Output of a DFT surrogate for known or invented materials (not simulated directly)

Q: What does ML-r2SCAN give for crystalline TaMo on amorphous Al2O3 (remark: a learned potential made the glass)?
A: The unrelaxed work of separation is 2.68 J/m².

Q: What does ML-r2SCAN+rVV10 give for Ge₂₃As₂₉Te₄₈ glass (remark: a learned potential made the glass)?
A: The Young's modulus is 22.9 GPa.

Q: What does ML-HSE06 with spin–orbit coupling give for Ga₀.₁₈₇₅Al₀.₈₁₂₅Sb/Ga₀.₉₃₇₅Al₀.₀₆₂₅Sb, coherently strained to (001)-oriented GaSb (remark: this method failed a lab check)?
A: The hole barrier from the first layer into the second is -0.34 eV.

Q: What does ML-r2SCAN+rVV10 give for (SiO₂)₀.₇₁₈(La₂O₃)₀.₁₇₉(Lu₂O₃)₀.₁₀₃ glass (remark: a learned potential made the glass)?
A: The density is 4.66 g/cm³.